Within ML-r2SCAN+rVV10 with HSE06 band edges, a film of ditantalum silicide (101) on monoclinic gallium oxide (100) (remark: this method failed a lab check) is found to have a barrier height ΦBn of 0.11 eV.